ML-r²SCAN predicts that a neutral O vacancy in Y2VO4(AsO4) [Pmma] has a net moment change per monovacancy (ΔM_vac) of -0.006 μB.
ML-r²SCAN gives a neutral Se vacancy in Sc4As2Se3 [P-3m1, trigonal] a net moment change per monovacancy (ΔM_vac) of 0.009 μB.
ML-r²SCAN predicts that a neutral O vacancy in Ba7Sr3Ti3Te3O13 [I-43m, cubic] has a net moment change per monovacancy (ΔM_vac) of 0.002 μB.
ML-r²SCAN gives a neutral S vacancy in Y3AsS3 [R3c, rhombohedral] a net moment change per monovacancy (ΔM_vac) of 0.002 μB.
ML-r²SCAN predicts that a neutral single vacancy in Se [P212121, orthorhombic] has a net moment change per monovacancy (ΔM_vac) of 0.001 μB.
ML-r²SCAN gives a neutral O vacancy in Gd3NbO7 [P-1, triclinic] a net moment change per monovacancy (ΔM_vac) of 0.009 μB.
ML-HSE06+D3 predicts that a neutral S vacancy in BaCaZnS3 [Cmcm, orthorhombic] has a net moment change per monovacancy (ΔM_vac) of 0.004 μB.
ML-r²SCAN gives a neutral As vacancy in As3Sc8Si5 [Pm-3m] a net moment change per monovacancy (ΔM_vac) of 0.006 μB.
ML-r²SCAN predicts that a neutral N vacancy in Ba2NiAlN3 [Pbca] has a net moment change per monovacancy (ΔM_vac) of 0.932 μB.
ML-r²SCAN gives a neutral O vacancy in Li3Hf2Th6FeO20 [Pmmn] a net moment change per monovacancy (ΔM_vac) of 1.491 μB.
ML-r²SCAN predicts that a neutral N vacancy in C2H7IN6 [Imma] has a net moment change per monovacancy (ΔM_vac) of 1.062 μB.
ML-r²SCAN gives a neutral O vacancy in BaCa3Hf4O12 [Pm, monoclinic] a net moment change per monovacancy (ΔM_vac) of -0.002 μB.